Learned estimates of DFT results for known or invented materials (not calculations).

Task: estimate the ML-HSE06 hybrid DFT result for the (001) surface of Ga3PSe3 (C2221) (from the bulk band edges).
Answer: ionization potential 5.9 eV

Q: What does ML-r2SCAN meta-GGA give for the (10-11) surface of Hf3Ru3SnAs2 (P-62m)?
A: The work function is 4.0 eV.

Q: What does ML-r²SCAN+rVV10 give for magnesium titanate (01-12) deposited on hexagonal lanthanum(0001) (remark: this method failed a lab check)?
A: The work of separation is 2.0 J/m².

Task: estimate the ML-r2SCAN meta-GGA result for V2CoRh3 (Cmmm).
Answer: shear modulus 115 GPa

Task: estimate the ML-r²SCAN+rVV10 result for C12H15N3O4 (P1).
Answer: energy of formation -0.3 eV per atom

Task: estimate the ML-HSE06 hybrid DFT result for O_P in GeP (C2/m) (remark: further charges may be stable).
Answer: transition level above valence band (0/-1) 0.5 eV

Q: What does ML-HSE06 hybrid DFT give for Gd on Ca's site in Ca3SiO (Pnma) (remark: further charges may be stable; 4f levels left out)?
A: The transition level above valence band (+1/0) is 0.6 eV.

Q: What does ML-r2SCAN meta-GGA give for a dilute Se solute in W (Im-3m)?
A: The heat of solution from its element is 3.0 eV.

Task: estimate the ML-r2SCAN meta-GGA result for V_N (q = 0) in Zr3ClN (Cmcm) (at the N-rich extreme).
Answer: defect formation energy 3.7 eV

Task: estimate the ML-r²SCAN+rVV10 result for non-crystalline Si0.28C0.59N0.13 (ρ = 2.310 g/cm³) (remark: a learned potential made the glass).
Answer: formation energy 0.2 eV/atom

Task: estimate the ML-r²SCAN+rVV10 result for Cu(001) on CaCO3(10−14) (calcite structure) (remark: this method failed a lab check).
Answer: work of separation 0.6 J/m²

Q: What does ML-r²SCAN+U give for ZnFeMoO4 (Imma)?
A: The shear modulus is 60 GPa.